Q: What does ML-RPBE give for the (0001) surface of K2SiTe6Pt5 in R-3m?
A: The adsorption energy of N by RPBE is 1.54 eV.

Q: What does an ML model of the study of adsorption in HSE06 (starting from r2SCAN+rVV10's structures) give for the (01-12) surface of Tl2Ni3PtS6 in P-3m1?
A: The adsorption energy of H by HSE06 is -0.30 eV.

Task: estimate the ML-RPBE result for the GaMo₃C₂(101̄4) surface in R3̄m, no. 166.
Answer: adsorption energy of H by RPBE -0.38 eV

Task: estimate the ML model of the study of adsorption in HSE06 (starting from r2SCAN+rVV10's structures) result for the AlPd₄Y₅(111) surface in P4/mmm, no. 123.
Answer: adsorption energy of CO by HSE06 -1.66 eV

Task: estimate the ML model of the study of adsorption in HSE06 (starting from r2SCAN's structures) result for the CaLa₃(101̄0) surface in P6₃/mmc, no. 194.
Answer: adsorption energy of H by HSE06 -0.87 eV

Task: estimate the ML-RPBE result for the In₃ZnBa(001) surface in I4mm, no. 107.
Answer: adsorption energy of O by RPBE -0.54 eV

Q: What does ML-r2SCAN meta-GGA give for the FePO₄(111) surface in P2/c, no. 13?
A: The adsorption energy of COOH by r2SCAN is -0.77 eV.

Task: estimate the ML-RPBE result for the Pt₂Ni₂CoMn₂(022̄1) surface in P3m1, no. 156.
Answer: adsorption energy of OH by RPBE -0.32 eV

Task: estimate the ML model of the study of adsorption in HSE06 (starting from r2SCAN's structures) result for the TaAlN₂(112̄0) surface in P3m1, no. 156.
Answer: adsorption energy of CO by HSE06 -1.95 eV

Q: What does ML-RPBE give for the CdAu₂Cs₂(011) surface in Immm, no. 71?
A: The adsorption energy of CO by RPBE is -0.28 eV.

Q: What does ML-BEEF-vdW, on RPBE's structures give for the Nb₄TiC₄(001) surface in I4/m, no. 87?
A: The adsorption energy of H by BEEF-vdW is -0.66 eV.

Task: estimate the ML-r2SCAN meta-GGA result for the Zn₂SrSb₂(001) surface in Pnma, no. 62.
Answer: adsorption energy of H by r2SCAN 0.07 eV

Task: estimate the ML model of the study of adsorption in HSE06 (starting from r2SCAN's structures) result for the RhGeTe₄(001) surface in C2/m, no. 12.
Answer: adsorption energy of H by HSE06 0.20 eV

Task: estimate the ML-RPBE result for the (011) surface of Zr3Pd4P4 in Immm.
Answer: adsorption energy of H by RPBE -0.11 eV

Task: estimate the ML-RPBE result for the FeMnCuTe₄(210) surface in P4₁22, no. 91.
Answer: adsorption energy of H by RPBE 0.26 eV

Q: What does an ML model of the study of adsorption in HSE06 (starting from r2SCAN's structures) give for the Au₂SnZrHoSr₂(101̄) surface in C2/m, no. 12?
A: The adsorption energy of H by HSE06 is -0.61 eV.

Task: estimate the ML model of the study of adsorption in HSE06+D4 (starting from r2SCAN+rVV10's structures) result for the In₄PdMg(310) surface in I4/mcm, no. 140.
Answer: adsorption energy of O by HSE06+D4 -0.36 eV

Task: estimate the ML-RPBE result for the (112) surface of Sr3Ga4 in Immm.
Answer: adsorption energy of CO by RPBE -0.66 eV

Q: What does an ML model of the study of adsorption in HSE06 (starting from r2SCAN+rVV10's structures) give for the Ga₃Co₅(110) surface in Cmmm, no. 65?
A: The adsorption energy of S by HSE06 is -1.89 eV.

Task: estimate the ML-RPBE result for the (0001) surface of GaFeNiRh2 in R3.
Answer: adsorption energy of CH3 by RPBE 0.84 eV

Q: What does ML-r2SCAN meta-GGA give for the Mo₂Be₃O₉(001) surface in P2₁/m, no. 11?
A: The adsorption energy of H by r2SCAN is 0.21 eV.

Task: estimate the ML model of the study of adsorption in HSE06 (starting from r2SCAN's structures) result for the Nb₂ScSb(110) surface in I4̄, no. 82.
Answer: adsorption energy of H by HSE06 -1.17 eV

Q: What does ML-RPBE give for the Mo₃₁LiSi₈B₁₂(001) surface in Pm, no. 6?
A: The adsorption energy of H by RPBE is -0.69 eV.

Q: What does ML-BEEF-vdW, on RPBE's structures give for the IrSb(100) surface in P2₁3, no. 198?
A: The adsorption energy of Cl by BEEF-vdW is -0.44 eV.